Task: estimate the ML-DFT-r2SCAN result for Al$_{3}$Ca$_{2}$Ti$_{2}$ in C2/m.
Answer: C$_{11}$ 98 GPa

Q: What does ML-DFT-r2SCAN give for Mg$_{3}$Zn$_{4}$ in P6$_{3}$/m?
A: The DOS(E$_{F}$) (with SOC) is 0.274 per eV per atom.

Q: What does ML-DFT-r2SCAN give for GaGe$_{3}$Rh$_{4}$Y$_{2}$ in P-4m2?
A: The ρλ along the worst axis is 24.2 ×10⁻¹⁶ Ω m².

Task: estimate the ML-r2SCAN+SOC result for Cl$_{6}$PbRb$_{4}$ in R-3c.
Answer: electronic band gap at the r2SCAN+SOC level 3.91 eV

Q: What does ML-DFT-r2SCAN give for MgCo2Se4 in Fd-3m?
A: The F$_{vib}$(50 K) is 37.2 meV per atom.

Task: estimate the ML-DFT-r2SCAN result for Cu$_{23}$Yb$_{6}$ in Fm-3m.
Answer: cohesion energy 3.64 eV/atom

Q: What does ML-DFT-r2SCAN give for Ag$_{2}$MnSn in Pmmn?
A: The density of states at the Fermi energy is 0.276 per eV per atom.

Q: What does ML-r2SCAN+rVV10 give for Ba2SnSe2Te2 in P21/m?
A: The energy separation between the two lowest conduction bands is 0.37 eV.

Q: What does ML-DFT-r2SCAN give for FePd3S8 in P63/mmc?
A: The FM stabilisation energy against the most favourable competing order is -4 meV per magnetic atom.

Task: estimate the ML-r2SCAN+rVV10 result for a CuZn(110) coating on cuprite-structured Cu$_{2}$O(111).
Answer: interfacial distance 1.73 Å

Q: What does ML-DFT-HSE06 give for substitutional Co on the Mg site in Ca$_{5}$MgO$_{6}$ in C2/m (remark: further charges may be stable)?
A: The trap depth E$_{c}$ − E$_{t}$ (+/0) is 4.09 eV.

Q: What does ML-r2SCAN+rVV10 give for Al$_{2}$CaSe$_{4}$Si in I222?
A: The predicted smallest valence-to-conduction band separation at the same k-point is 1.18 eV.

Task: estimate the ML-r2SCAN+U result for Al$_{2}$Co$_{3}$La$_{6}$O$_{8}$Rb in Pmm2.
Answer: VB1–VB2 splitting in the spin channel of the VBM 0.033 eV

Task: estimate the ML-DFT-r2SCAN result for Mn2Ta2Rh in I4/mmm.
Answer: ρλ along the worst axis 40.6 ×10⁻¹⁶ Ω m²

Task: estimate the ML-DFT-r2SCAN result for Mn$_{3}$Ni$_{3}$Sn$_{2}$ in R3m.
Answer: ε$_{1}$ at 633 nm 2.1

Task: estimate the ML-DFT-r2SCAN result for MgNi$_{21}$Sb$_{6}$Sn$_{2}$ in C2/m.
Answer: 550 nm reflectance 53.1 %

Task: estimate the ML-DFT-r2SCAN result for Ir$_{5}$Pd$_{2}$Si$_{4}$ in Fmmm.
Answer: ρλ along the worst axis 26.4 ×10⁻¹⁶ Ω m²

Task: estimate the ML-PBE0 result for HgCl2 in P213.
Answer: cell volume per atom 29.5 Å³ per atom

Q: What does ML-DFT-r2SCAN give for AlO$_{4}$PrSr in I4mm?
A: The magnitude of the piezoelectric charge constant under hydrostatic pressure is 2.72 pC/N.

Task: estimate the ML-DFT-r2SCAN result for a neutral Rh monovacancy in NiRh$_{4}$Zr$_{9}$ in Cc (Rh-rich).
Answer: change in total magnetic moment 0.00 μB

Q: What does ML-r2SCAN+rVV10 give for Bi$_{2}$NiU$_{6}$ in P-62m?
A: The C$_{12}$ is 63 GPa.

Q: What does ML-DFT-r2SCAN give for C$_{5}$Pd$_{7}$ in C2/m?
A: The bulk modulus B is 171 GPa.

Task: estimate the ML-HSEsol result for Cu$_{15}$Nb$_{2}$S$_{20}$V$_{3}$ in P-42m.
Answer: predicted smallest valence-to-conduction band separation at the same k-point 2.31 eV

Task: estimate the ML-r2SCAN+rVV10 result for Ga$_{2}$GeSe$_{5}$ in P-1.
Answer: modulus of elasticity 36.8 GPa